Rough figures, taken from calculations and perturbed at random

Crystal & Space group & Case & Functional & Remark & Result \\
\hline
ferroelectric orthorhombic HfO2 & - & nearest-neighbor pair of Y at a Hf site and Y at a Hf site & approximate HSE06 & - & E(0/-2) − E_VBM 0.7 eV \\
α-quartz SiO2 & P3221 & C in place of one Si atom paired with substitutional Mg on the Si sublattice & approximate HSE06 & C_Si–Mg_Si can rearrange into a lower defect & -1/-2 charge-state transition energy above the VBM 3.21 eV \\
wurtzite AlN & P63mc & N vacancy & approximate HSE06 & at or just beyond a band edge in HSE06 & location of ε(-2/-3) above the valence band edge 5.99 eV \\
wurtzite ZnO & P63mc & complex of the Cl-on-O substitution and a vacant O site at nearest-neighbour separation & approximate HSE06 & - & transition level above valence band (+3/+1) 1.09 eV \\
4H-SiC & - & nearest-neighbour pair of substitutional N on the C site and an interstitial O atom & approximate HSE06 & - & thermodynamic charge transition level (+1/-1) from the valence band 2.11 eV \\
quartz-type GeO2 & - & vacancy of O next to a vacancy of O & approximate HSE06 & v_O–v_O(+4) may not be converged; v_O–v_O(+2) may not be converged & +4/+2 charge-state transition energy above the VBM 2.46 eV \\
cubic Y2O3 & Ia-3 & substitutional F on the O site paired with Hf substituting for Y at nearest-neighbour distance & approximate HSE06 & - & ε(-1/-2) referenced to the valence band edge 5.03 eV \\
germanium & - & vacancy left by a missing Ge atom immediately neighbouring S at a site normally held by Ge & approximate HSE06 & - & energy of the -1/-2 transition above the valence band top 0.31 eV \\
CaF2 & Fm-3m & nearest-neighbor pair of a H interstitial and Na on the Ca site & approximate HSE06 & - & +1/0 thermodynamic level (from VBM) 0.94 eV \\
tetragonal rutile SnO2 & - & Al on Sn's site & approximate HSE06 & - & +1/0 level, VBM-referenced 0.63 eV \\
diamond cubic Si & - & interstitial Si beside P at a Si site & approximate HSE06 & P_Si–Si_i(0) has rearranged away from the named sites; P_Si–Si_i(-1) has rearranged away from the named sites & ε(0/-1) referenced to the valence band edge 0.5 eV \\
α-Al2O3 & - & La on Al's site next to Ti on Al's site & approximate HSE06 & - & ε(+3/+2) above the valence band maximum 0.12 eV \\
hafnon, HfSiO4 & - & substitutional P on the Si site next to a single Si atom replacing Hf & approximate HSE06 & - & 0/-1 level, VBM-referenced 5.21 eV \\
monoclinic ZrO2 & P21/c & Mg-on-Zr substitution and the Ti-on-Zr substitution on neighbouring sites & approximate HSE06 & the host may rearrange around Mg_Zr–Ti_Zr(+1) & ε(+1/0) above the valence band maximum -0.01 eV \\
zinc-blende GaP & - & tellurium in place of one phosphorus atom beside sulfur in place of one phosphorus atom & approximate HSE06 & the host may rearrange around S_P–Te_P(0) & ε(+2/0) − E_V 1.46 eV \\
h-BN & P63/mmc & Be_B-V_N complex & approximate HSE06 & - & position of the +2/0 level above the VBM 0.26 eV \\